Surrogate-model predictions

| Formula | Space group | Case | Theory | Result |
|---|---|---|---|---|
| rutile TiO2 | - | Zn atom occupying a Ti site beside In replacing a Ti atom | surrogate HSE06 | binding energy (positive if they attract) (In_Ti(0) + Zn_Ti(0) → In_Ti–Zn_Ti(0)) 0.42 eV |
| θ-Al2O3 | - | nearest-neighbor pair of substitutional La on the Al sublattice and Ga in place of one Al atom | estimated HSE06 | binding energy (positive if they attract) (Fermi level at the conduction band's bottom) 0.03 eV |
| crystalline InGaZnO4, with Ga and Zn ordered in rows | - | 1NN complex of one Si atom in place of a host Ga atom with K occupying one Ga site | ML-predicted HSE06 | charge-neutral pair binding energy 2.8 eV |
| wurtzite ZnO | - | Ga_Zn-Nb_Zn pair | ML-estimated HSE06 | defect-pair binding energy for Ga_Zn(+1) + Nb_Zn(+1) → Ga_Zn–Nb_Zn(+2) -0.46 eV |
| wurtzite GaN | - | nearest-neighbour configuration of interstitial K and P at a site normally held by N | estimated HSE06 | binding energy (positive if they attract) (Fermi level at the valence band's top) 0.02 eV |
| o-HfO2 | Pca21 | Ag on Hf's site next to Br on O's site | ML-predicted HSE06 | pair binding energy for a Fermi level at mid-gap 1.63 eV |
| β-Ga2O3 | C2/m | As on O's site next to Cl on O's site | ML-predicted HSE06 | binding energy of the neutral pair 2.05 eV |
| cubic Sc2O3 | Ia-3 | Ag_Sc-N_O complex | ML-estimated HSE06 | binding energy (positive if they attract) (Ag_Sc(-1) + N_O(+4) → Ag_Sc–N_O(+3)) 2.59 eV |